## a-Al<sub>2</sub>O<sub>3</sub> covered by PdRu, with 7 interfacial O atoms per nm²
ML-DFT (r2SCAN) results
remark: a learned potential made the glass; this method failed a lab check
effective work function: 6.3 eV

## a-SiO<sub>2</sub> covered by Pt<sub>3</sub>Ta
ML-DFT (r2SCAN) results
remark: a learned potential made the glass; this method failed a lab check
effective work function: 4.7 eV

## a-Al<sub>2</sub>O<sub>3</sub> covered by VPt
ML-DFT (r2SCAN) results
remark: a learned potential made the glass; this method failed a lab check
effective work function: 4.5 eV

## CoBa on amorphous HfO2
ML-DFT (r2SCAN) results
remark: a learned potential made the glass; this method failed a lab check
effective work function: 3.3 eV

## a-HfO<sub>2</sub> covered by Mo<sub>3</sub>Al
ML-DFT (r2SCAN) results
remark: a learned potential made the glass; this method failed a lab check
effective work function: 3.8 eV

## crystalline TaPd on amorphous HfSiO4 with 2 O/nm² between them
ML-DFT (r2SCAN) results
remark: a learned potential made the glass; this method failed a lab check
effective work function: 4.5 eV

## a-Al<sub>2</sub>O<sub>3</sub> covered by V<sub>3</sub>Bi, with 2 interfacial O atoms per nm²
ML-DFT (r2SCAN) results
remark: a learned potential made the glass; this method failed a lab check
effective work function: 4.2 eV

## a-ZrO<sub>2</sub> covered by largely disordered Ni<sub>3</sub>Zr
ML-DFT (r2SCAN) results
remark: a learned potential made the glass; this method failed a lab check
effective work function: 3.8 eV

## V3Sc on amorphous Al2O3
ML-DFT (r2SCAN) results
remark: a learned potential made the glass; this method failed a lab check
effective work function: 3.5 eV

## a-Al<sub>2</sub>O<sub>3</sub> covered by crystalline MoTaN<sub>2</sub>, with 4.5 interfacial O atoms per nm²
ML-DFT (r2SCAN) results
remark: a learned potential made the glass; this method failed a lab check
effective work function: 4.9 eV

## a-ZrO<sub>2</sub> covered by largely disordered Bi<sub>3</sub>Tc, with 4.5 interfacial O atoms per nm²
ML-DFT (r2SCAN) results
remark: a learned potential made the glass; this method failed a lab check
effective work function: 4.6 eV

## a-SiO<sub>2</sub> covered by crystalline Ru<sub>3</sub>Ni
ML-DFT (r2SCAN) results
remark: a learned potential made the glass; this method failed a lab check
effective work function: 4.7 eV

## a-HfO<sub>2</sub> covered by In<sub>3</sub>Ir
ML-DFT (r2SCAN) results
remark: a learned potential made the glass; this method failed a lab check
effective work function: 3.9 eV

## a-SiO<sub>2</sub> covered by Pt<sub>3</sub>Rh
ML-DFT (r2SCAN) results
remark: a learned potential made the glass; this method failed a lab check
effective work function: 5.1 eV

## Ta3Tl on amorphous HfO2
ML-DFT (r2SCAN) results
remark: a learned potential made the glass; this method failed a lab check
effective work function: 3.9 eV

## a-HfSiO<sub>4</sub> covered by largely disordered BaW
ML-DFT (r2SCAN) results
remark: a learned potential made the glass; this method failed a lab check
effective work function: 3.5 eV

## a-HfO<sub>2</sub> covered by crystalline Sc<sub>3</sub>V, with 4.5 interfacial O atoms per nm²
ML-DFT (r2SCAN) results
remark: a learned potential made the glass; this method failed a lab check
effective work function: 3.4 eV

## Os3Mg on amorphous ZrO2
ML-DFT (r2SCAN) results
remark: a learned potential made the glass; this method failed a lab check
effective work function: 3.7 eV

## a-Al<sub>2</sub>O<sub>3</sub> covered by crystalline zirconium carbide
ML-DFT (r2SCAN) results
remark: a learned potential made the glass; this method failed a lab check
effective work function: 4.3 eV

## a-SiO<sub>2</sub> covered by BeV
ML-DFT (r2SCAN) results
remark: a learned potential made the glass; this method failed a lab check
effective work function: 3.9 eV

## a-ZrO<sub>2</sub> covered by Cr<sub>3</sub>Ir
ML-DFT (r2SCAN) results
remark: a learned potential made the glass; this method failed a lab check
effective work function: 4.2 eV

## a-Al<sub>2</sub>O<sub>3</sub> covered by LaZr
ML-DFT (r2SCAN) results
remark: a learned potential made the glass; this method failed a lab check
effective work function: 3.4 eV

## a-ZrO<sub>2</sub> covered by crystalline OsRh, with 7 interfacial O atoms per nm²
ML-DFT (r2SCAN) results
remark: a learned potential made the glass; this method failed a lab check
effective work function: 5.8 eV

## a-Al<sub>2</sub>O<sub>3</sub> covered by BiCo
ML-DFT (r2SCAN) results
remark: a learned potential made the glass; this method failed a lab check
effective work function: 4.4 eV